Estimated by a model fitted to DFT

Within ML-predicted HSE06, Si substituting for O and the F-on-O substitution on neighbouring sites in rutile SnO2 (space group P42/mnm) (remark: shallow levels aren't counted) is found to have a transition level above valence band (+1/0) of 2.04 eV.